Calculated results with some random noise added

hafnium oxide (HfO2) [Pca21], complex of Sc on the Hf site and Y on the Hf site by approximate HSE (remark: the host may rearrange around Sc_Hf–Y_Hf(0)) -> binding energy (positive if they attract) (Sc_Hf(0) + Y_Hf(0) → Sc_Hf–Y_Hf(0)) 0.49 eV